A machine-learned model estimated all of the following values to approximate the stated functional; they are not calculations or measurements. Some random noise has been added.

For Bi_O-Zr_i in cubic yttrium(III) oxide (Ia-3), the binding energy (positive if they attract) (between neutral defects) expected from surrogate HSE06 is about 3.72 eV.
The binding energy for neutral pair from neutral constituents (positive means attraction) obtained with surrogate HSE06 for a complex of Hf-site Fe and O-site Se (Fe_Hf–Se_O) in o-HfO₂ (Pca2₁) is 1.83 eV.
With exchange and correlation described by surrogate HSE06, the binding energy (positive if they attract) (between neutral defects) for the complex formed by an interstitial carbon atom and cerium-site calcium in ceria (CeO$_2$) (Fm-3m, no. 225) is about 1.7 eV.
With exchange and correlation described by surrogate HSE06, the pairing energy for neutral pair from neutral constituents (positive if bound) for a cobalt substitutional on silicon paired with an arsenic substitutional on carbon in 4H-SiC (P63mc) is 4.0 eV.
The binding energy (positive if they attract) (between neutral defects) obtained with surrogate HSE06 for the Sr_W–V_W pair in 2H-tungsten disulfide (P6₃/mmc) is about 1.06 eV.
In the case of one arsenic atom in place of a host S atom and one zirconium atom in place of a host W atom side by side in WS$_{2}$ monolayer, the pair dissociation energy (energy needed to split the neutral pair into isolated neutral defects) from surrogate HSE06 is 0.7 eV.
For interstitial Pt next to interstitial Sc in rutile TiO2 (P42/mnm), surrogate HSE06 gives the binding energy (positive if they attract) (between neutral defects) as -0.4 eV.
With surrogate HSE06, the E$_b$ (positive = bound) for neutral pair from neutral constituents for a defect pair of an indium monovacancy and a palladium interstitial in zinc-blende indium monophosphide (F-43m) is 3.1 eV.
The surrogate HSE06 prediction for the binding energy (neutral pair relative to its separate neutral parts, positive if bound) of an added ruthenium atom on top of the layer and an added hydrogen atom on top of the layer on neighbouring sites in WSe$_{2}$ monolayer is about 1.8 eV.
Note that the surrogate HSE06 pair stabilization energy (energy saved by combining two neutral defects into a neutral complex) for one silver atom in place of a host Mo atom immediately neighbouring an extra tantalum atom on the monolayer in MoSe$_{2}$ monolayer is 5.07 eV.
Turning to a carbon substitutional on oxygen adjacent to an interstitial hydrogen atom in ordered Hf0.5Zr0.5O2 (#7, ordered alloy), the surrogate HSE06 complex binding energy (neutral pair from neutral constituents, positive = bound) amounts to 3.4 eV.
The predicted pairing energy (positive = bound) for neutral defects for a complex of Ce-site Ta and a Zr interstitial defect (Ta_Ce–Zr_i) in ceria (CeO2), using surrogate HSE06, is 1.7 eV.
The binding energy Eb (neutral pair from neutral constituents, positive means attraction) that surrogate HSE06 assigns to As on O's site next to Li on Al's site in α-Al2O3 (R-3c) is 3.0 eV.
If you need the Eb (positive if bound) for neutral defects for the Cuᵢ-Liᵢ complex in sinoite (disilicon dinitride oxide), surrogate HSE06 gives 0.94 eV.
Based on surrogate HSE06, the E_bind (> 0 is attractive) for neutral pair from neutral constituents for a scandium–chlorine defect pair (Sc_B–Cl_i) in zincblende boron nitride is estimated at about 1.4 eV.
In the case of As_{F}–Coᵢ in fluorite CaF₂, the binding energy (positive if they attract) (between neutral defects) from surrogate HSE06 is 5.2 eV.
Q: What is the surrogate HSE06 binding energy (positive if they attract) (between neutral defects) for H at an interstitial site next to Ta at an interstitial site in B3 AlAs? A: 2.1 eV.
With surrogate HSE06, the binding energy (positive if they attract) (between neutral defects) for F_O-Pd_i in ceria (CeO2) is about 0.79 eV.
